# Learned estimates of DFT results for real and hypothetical materials

crystal, method, remark, work of interfacial separation [J m⁻²]
Pnma YF3(010) on I4/mmm SnF4(001), ML-r2SCAN+rVV10, this method failed a lab check, 0.28
I4/mmm In(001) on P4/nmm PbBrF(001), ML-r2SCAN+rVV10, this method failed a lab check, 0.28
F-43m ZnTe(110) on Im-3m W(110), ML-r2SCAN+rVV10, this method failed a lab check, 2.11
Im-3 IrP3(110) on Fm-3m MgS(100), ML-r2SCAN+rVV10, this method failed a lab check, 0.81
"Fm-3m Cu(111) on P-3m1 Ta2C(0001), lattice match 3", ML-r2SCAN+rVV10, this method failed a lab check, 4.47
Pnma LaAsTe(001) on I4/mcm W2B(001), ML-r2SCAN+rVV10, this method failed a lab check, 2.47
I41/amd WB(001) on P212121 BaSiO3(001), ML-r2SCAN+rVV10, this method failed a lab check, 0.86
R-3m PtTe(0001) on R-3m KLaO2(0001), ML-r2SCAN+rVV10, this method failed a lab check, 0.37
Pnma BeAl2O4(010) on P21/m TiS3(10-1), ML-r2SCAN+rVV10, this method failed a lab check, 0.51
I-4 ZnAl2Te4(001) on P-42m AgIn5Se8(001), ML-r2SCAN+rVV10, this method failed a lab check, 0.62
Fm-3m NbN(100) on Fd-3m ZnIn2O4(100), ML-r2SCAN+rVV10, this method failed a lab check, 2.23
I41/a HfGeO4(001) on Cmcm Al2TiO5(010), ML-r2SCAN+rVV10, this method failed a lab check, 1.33